# Values estimated by a neural network for real and hypothetical materials

At the ML-r²SCAN level, the (11-1) surface of C14H20N2O2 in P21/c shows a VBM depth below vacuum of 5.2 eV. According to ML-r²SCAN, the Na$_2$SO$_3$(0001) surface in P$\bar{3}$m1, no. 164 has a VBM depth below vacuum of 4.4 eV.